Estimates, from a fitted model

Columns: ML-estimated bulk modulus [GPa]; ML-estimated enthalpy of formation [eV/atom]
DyRhGa: 109 -0.86
cadmium boride Cd23B6: 64 0.06
RbEu(FeP)4: 62 -0.72
O3P2Se2: 13.2 -1.23
magnesium iron phosphide Mg6Fe3P7: 75 -0.64
Mo2Ga2Ti intermetallic (P63/mmc): 171 -0.33
sodium beryllium bromide NaBeBr3: 14.6 -1.51
Gd6O25Si8: 115 -3.50
LiSiSbO5: 106 -2.41
As12Co4K: 106 -0.27
Sr3ZnSe3S: 49.5 -1.95
Ta3Al: 202 -0.16
lithium zinc scandium fluoride Li3Zn3ScF12: 68 -3.16
F5Ti3: 88 -3.05
Ga0.2Y0.8NO4 (Pcca): 69 -1.67
KRu3S5: 62 -0.69